A fitted model's guesses (not calculations):

| formula | symmetry | theory | shear modulus G [GPa] |
|---|---|---|---|
| monoclinic Al$_{4}$Sb$_{2}$Te$_{2}$Se | Cc | ML-r2SCAN+rVV10 | 23.5 |